Every entry in this file is a machine-learned estimate of what the listed functional would return, not a calculated or measured result. Some random noise has been added.

The surrogate r2SCAN+rVV10 result for the interfacial work of separation of the Al(111)/CrB-type TaB(111) interface after the addition of Zr at a dose of 4.9e14 cm^-2 (remark: this method has passed no lab check, and failed one on pairs that react) is 3.35 J/m².
The surrogate r2SCAN prediction for the solute segregation energy (energy with the dopant at its preferred interface site less that with it in the semiconductor) of Ni2Si on Ge(111) with the Ta interstitial at the interface (remark: an idealized interface) is about -2.4 eV.
Evaluating the bulk-to-interface transfer energy (dopant energy at the best interface site minus that in the semiconductor) for one C atom in place of a host Si atom at the interface that Si(001) forms with YCu5 (remark: an idealized interface) with surrogate r2SCAN gives -1.0 eV.
In the case of interstitial Na held at a vacancy decorated with four Te on adjacent substitutional sites in Ge, the trap binding energy (last interstitial only, all species neutral, positive if trapped) from surrogate HSE06 is 0.66 eV.
The surrogate HSE06 prediction for the interstitial trapping energy (energy before capture minus energy after, neutral charge states throughout) of one Au atom in an interstitial position held at the vacancy-centred Be2V cluster in silicon is about 4.9 eV.
This section concerns a vacancy whose nearest neighbours include two Al and two Te in Si (remark: all defects neutral), whose total binding energy in surrogate HSE06 is 7.7 eV.
The value we adopt for the surrogate HSE06 defect-defect binding energy of an interstitial Li atom next to a single Si atom replacing Al in wurtzite AlN (remark: all defects neutral) is 1.2 eV.
For the neutral-pair binding energy (positive when the pair is more stable than its separate neutral parts) for the nearest-neighbour pair of H occupying one O site and Pt at a site normally held by N in Si2N2O, the surrogate HSE06 value is 0.9 eV.
System: one Au atom in an interstitial position and Cd occupying one W site on neighbouring sites in WS2 (P63/mmc); functional: surrogate HSE06; binding energy (separated minus paired, all defects neutral): 1.7 eV.
The surrogate HSE06 data give the neutral-pair binding energy for the Zr_Si substitutional defect and a single Si vacancy in adjacent positions in the SiGe (F-43m) lattice as 2.83 eV.
Property: pair binding strength (energy by which the neutral pair lies below its separate neutral constituents); system: the O_i defect directly beside the Cl interstitial in rutile GeO2; surrogate HSE06 value: 1.06 eV.
For reference, the surrogate HSE06 binding energy (separated minus paired, all defects neutral) for a vacancy on the N sublattice paired with an extra Hf atom between lattice sites at nearest-neighbour distance in Si2N2O (Cmc21) is 3.4 eV.
For reference, the surrogate r2SCAN+rVV10 relaxed work of separation (cost per unit area of detaching the film, with the impurity on the more favourable face) for In(101) on ScB2(10-11) (aluminium diboride structure) with C at 0.67 monolayer coverage trapped beneath the film (remark: this method has passed no lab check, and failed one on pairs that react) is 1.5 J/m2.
For a pair of adjacent defects in HfSiO4 (I41/amd) comprising Mn at an interstitial site and a single W atom replacing Si, the surrogate HSE06 defect binding energy (pair and separate parts all uncharged, positive means bound) is 5.1 eV.
Here the film-substrate work of separation (including relaxation, with the impurity remaining on the surface where it is more stable) for Pd(001) on β-silicon nitride-type Si3N4(0001) with 9.3 C atoms per square nanometre where the two meet (remark: this method failed its lab check) is given by surrogate r2SCAN+rVV10 as 2.0 J/m².
